Estimated by a model fitted to DFT

At the surrogate r2SCAN+rVV10 level, Fd-3m SrPd2(111) on P6/mmm YCu5(10-10) shows a work of separation of 2.19 J/m².
At the surrogate r2SCAN+rVV10 level, Al3Sc(111) on ThO2(110) (fluorite structure) (remark: this method failed a lab check: a work of adhesion's change between two substrates) shows a work of separation of 0.97 J/m².
At the surrogate r2SCAN+rVV10 level, body-centered tetragonal In(101) on Heusler Co2MnGe(110) shows a work of separation of 2.15 J/m².
At the surrogate r2SCAN+rVV10 level, P-3m1 CaMg2N2(0001) on R-3m Sr2NI(11-20) shows a work of separation of 0.55 J/m².
According to surrogate r2SCAN+rVV10, monoclinic NdSe2(100) on cubic BaZrO3(100) has a work of separation of 0.98 J/m².
At the surrogate r2SCAN+rVV10 level, Fe(110) on a Mo2N(001) substrate (remark: this method has passed no lab check, and failed one on pairs that react) shows a work of separation of 3.96 J/m².
At the surrogate r2SCAN+rVV10 level, cubic TiRu(100) on monoclinic HfTe3(001) shows a work of separation of 2.27 J/m².
According to surrogate r2SCAN+rVV10, C2/m Gd3BiO3(100) on P-3m1 MgAl2C2(0001) has a work of separation of 1 J/m².
At the surrogate r2SCAN+rVV10 level, β-WP2(010) on fcc Rh(110) shows a work of separation of 4.05 J/m².
According to surrogate r2SCAN+rVV10, P63/mmc V2AlC(0001) on Fm-3m AgCl(110) (remark: this method failed a lab check: work of separation) has a work of separation of 2.54 J/m².
According to surrogate r2SCAN+rVV10, rhombohedral RbIO3(11-20) on c-BN(110) has a work of separation of 1.27 J/m².
According to surrogate r2SCAN+rVV10, P63/mmc BaNiO3(11-20) on P2/c ScNbO4(010) has a work of separation of 1.35 J/m².
According to surrogate r2SCAN+rVV10, orthorhombic Zr3AlN(021) on tetragonal Zr9S2(101) has a work of separation of 3.84 J/m².
At the surrogate r2SCAN+rVV10 level, P6/mmm BaAg5(10-10) on P-3m1 TiSe2(0001) shows a work of separation of 1.31 J/m².
At the surrogate r2SCAN+rVV10 level, hexagonal AlN(11-20) on monoclinic BiO2(100) shows a work of separation of 1.74 J/m².
According to surrogate r2SCAN+rVV10, Pnma Pt2Ge3(100) on P63/mmc Ta2AlC(0001) has a work of separation of 4.04 J/m².
At the surrogate r2SCAN+rVV10 level, orthorhombic Sb2Se3(100) on cubic PbTiO3(100) shows a work of separation of 0.42 J/m².
At the surrogate r2SCAN+rVV10 level, TiAl(101) on ZrC(001) (rock salt structure) (remark: this method has passed no lab check, and failed one on pairs that react) shows a work of separation of 2.51 J/m².
According to surrogate r2SCAN+rVV10, orthorhombic CoB(001) on hexagonal Mg(10-10) has a work of separation of 3.62 J/m².
At the surrogate r2SCAN+rVV10 level, trigonal Cs2PtC2(10-10) on cubic BaF2(111) shows a work of separation of 0.19 J/m².
At the surrogate r2SCAN+rVV10 level, tetragonal MoO2(001) on tetragonal PdHg(110) shows a work of separation of 1.18 J/m².
According to surrogate r2SCAN+rVV10, orthorhombic Ta5B6(010) on hexagonal LaZn5(11-21) has a work of separation of 3.53 J/m².
According to surrogate r2SCAN+rVV10, zinc-blende BeTe(100) on monoclinic Cu2SnS3(010) has a work of separation of 1.04 J/m².
At the surrogate r2SCAN+rVV10 level, Hf(0001) on Al-ended V2AlC(0001) (211 MAX structure) (remark: this method has passed no lab check, and failed one on pairs that react) shows a work of separation of 3.57 J/m².